ML-r2SCAN+rVV10 predicts that a Hf(0001)/Co2TiSn(111) (Fm-3m) stack (remark: this method failed a lab check) has a work of separation W_sep of 4.47 J/m^2. ML-r2SCAN+rVV10 predicts that Pm-3m TiRe(111) on Fm-3m Co(111) (remark: this method failed a lab check) has a work of separation W_sep of 4.67 J/m^2. ML-r2SCAN+rVV10 predicts that Pm-3n Mo3Si(111) on P63mc AlN(10-10), fit 3 (remark: this method failed a lab check) has a work of separation W_sep of 2.93 J/m^2. ML-r2SCAN+rVV10 gives a LiZnP(110)/Cu(111) stack, lattice match 3 (remark: this method failed a lab check) a work of separation W_sep of 1.79 J/m^2. ML-r2SCAN+rVV10 gives a ZrN(100)/CuGaTe2(110) stack (remark: this method failed a lab check) a work of separation W_sep of 1.21 J/m^2. ML-r2SCAN+rVV10 predicts that a TaSi2(0001)/CS3(001) (P2_1/m) stack (remark: this method failed a lab check) has a work of separation W_sep of 1.53 J/m^2. ML-r2SCAN+rVV10 gives a BaMoO3(100)/Co2FeAl(100) stack (remark: this method failed a lab check) a work of separation W_sep of 3.83 J/m^2. ML-r2SCAN+rVV10 gives a BiAlO3(11-20)/ThTe(110) stack, lattice match 2 (remark: this method failed a lab check) a work of separation W_sep of 2.82 J/m^2.